Estimated by a model fitted to DFT

R-3m MoB2(01-12) on P4/mmm TiAlN2(001) [rock salt (100)] by ML-r²SCAN+rVV10 -> work of separation 3.4 J/m²
tetragonal Mo2B(001)/cubic ZnS(100) junction by ML-r²SCAN+rVV10 (remark: this method failed a lab check: work of separation) -> work of separation 2.8 J/m²
hexagonal NiSb(10-10)/bcc Nb(110) junction by ML-r²SCAN+rVV10 -> work of separation 2.5 J/m²
B20 PdGa(111)/fluorite CaF2(111) junction by ML-r²SCAN+rVV10 (remark: this method failed a lab check: work of separation) -> work of separation 0.5 J/m²